Properties predicted by machine learning for materials that may not exist (not first-principles results).

(Ge4H8N10)Cl2·2H2O [P-1] | ML-HSE06 | estimated bandgap energy 5.06 eV